# Output of a DFT surrogate for possibly hypothetical materials (not first-principles results)

When InGaN$_{2}$(100) (Pmc2$_{1}$) [wurtzite (11-20)] contacted by MgB$_{2}$(10$\bar{1}$1) (P6/mmm) is calculated with ML-r2SCAN+rVV10 with HSE06 band edges (remark: this method failed a lab check), the electron barrier is -0.20 eV.
We ran ML-r2SCAN+rVV10 with HSE06 band edges on Cs$_{2}$O(0001) (R$\bar{3}$m) contacted by TbMg(110) (Pm$\bar{3}$m) (remark: this method failed a lab check; 4f levels left out) and found that its electron barrier is 1.70 eV.